Machine-learning estimates, not calculations

With ML-predicted HSE06, we obtain for a substitutional bromine impurity at the oxygen site paired with a substitutional calcium impurity at the hafnium site in m-HfO2 an Eb (Br(O)^× + Ca(Hf)′′ → (Br(O)-Ca(Hf))′′, energy cost of separating the pair) of 0.79 eV.
With surrogate r²SCAN, we obtain for Ni(i) diffusion in corundum Al2O3 (1+ charge state) a migration barrier of 2.03 eV.